Rough figures, taken from calculations and perturbed at random.

Note that the approximate r2SCAN segregation energy (from the interior of InP) for interstitial Cu at the In0.5Al0.5As/InP(001) interface (areal density 1.43 × 10¹⁴ cm⁻²) is 0.08 eV.
Approximate r2SCAN lowest energy found relative to the nearest pair (charge 0, 5.67 Å apart) for S_As-C_As in zinc-blende GaAs (F-43m): -0.12 eV.
The value we adopt for the approximate r2SCAN lowest energy found relative to the nearest pair (charge -1, 4.5 Å apart) of Sc_Ga-Be_Ga in wurtzite GaN is about -0.11 eV.
In the approximate r²SCAN+rVV10 with HSE06 band edges description of a Rb2S(110)/Si(110) junction, the valence offset (film less substrate) is -1.79 eV.
Next is sample 3 of the Si/amorphous Ni0.50Si0.50 junction with Si replaced by P at site 1 of the film (neighbour shell of 1 Ni and 3 Si), where approximate r²SCAN (VASP, relaxed) puts the segregation energy from the bulk at -0.6 eV.
As for Sr in the Ti matrix (T = 850 K), the free energy of segregation to grain boundaries with approximate r2SCAN comes out at -0.33 eV.
For interfacial N-site P in the Al0.25Ga0.75N/GaN(0001) heterostructure (areal density 2.85 × 10¹⁴ cm⁻²), the segregation energy (from the interior of Al0.25Ga0.75N) expected from approximate r2SCAN is -0.3 eV.
For the binding energy (positive if they attract) (C_N(+3) + Ca_Al(+1) → C_N–Ca_Al(+4)) of Ca_Al-C_N in wurtzite AlN (P6_3mc) (remark: C_N–Ca_Al(+4) may not be converged), approximate HSE06 yields 3.3 eV.
If approximate HSE06 is used for Ta_Hf-Ba_Hf in baddeleyite-type HfO2 (remark: the host may rearrange around Ba_Hf–Ta_Hf(+1)), the resulting metastable transition level below conduction band (+1/0) is about 3.93 eV.
For a crystalline PdRu electrode on ZrO2 (remark: a learned potential made the glass; doubtful), approximate r²SCAN with HSE06 band edges gives the hole barrier as about 2.98 eV.
In approximate HSE06, the metastable transition level below conduction band (+2/+1) associated with W_Hf-C_O in monoclinic HfZrO4 (Pc, chemically ordered alloy) is about 3.05 eV.
The segregation energy (from the interior of AlAs) for scandium substituted for aluminum or gallium at the interface between AlAs and the GaAs(001) substrate (areal density 1.56 × 10¹⁴ cm⁻²), according to approximate HSE06, is about 0.04 eV.
For reference, the approximate r²SCAN+rVV10 with HSE06 band edges hole barrier for a NbAs(001) contact on hexagonal BN(0001) (remark: this method failed a lab check: a barrier's change between two metals on one substrate) is about 3.74 eV.
